| Compound | Symmetry | Case | Theory | Remark | Result |
|---|---|---|---|---|---|
| CaRhGe3 | Cmmm | - | ML-r2SCAN | - | bare plasma frequency ωpl 4.20 eV |
| strontium orthogermanate (Sr2GeO4) | #33 | nitrogen incorporated on the oxygen sublattice (NO) | ML-HSE06 | further charges may be stable | acceptor ionization energy (0/-) 2.68 eV |
| Sc2Sn3 | Cmce | neutral Sc vacancy, Sc-rich | ML-r2SCAN | - | defect formation enthalpy ΔHf 2.18 eV |
| Cs2Sr3Cu2Sb2S10 | C2/m | - | ML-r²SCAN+rVV10 | - | hole effective mass 3.5 m_e |